# Learned estimates of DFT results for known or invented materials (not first-principles results)

| Crystal | Symmetry | System | Functional | Remark | Result |
|---|---|---|---|---|---|
| orthorhombic intermetallic BaSn2Ga3 | Cmmm | - | ML-r²SCAN | - | Im ε_inter at ħω = 1.25 eV 38.9 |
| orthorhombic Ni2Cu2Mn2SmO10 | Pbam | - | ML-HSE06 | 4f levels left out | estimated minimum direct energy gap 1.90 eV |
| orthorhombic aluminum sulfide Al2S3 | Imm2 | nitrogen atom occupying a sulfur lattice site, under the most favorable growth conditions for the defect | ML-r²SCAN with HSE06 band edges | further charges may be stable | defect formation energy ΔHD,q (q = +1, EF = EV) 2.02 eV |
| Y3Zr2Co3 | Immm | - | ML-r²SCAN | - | K 77 GPa |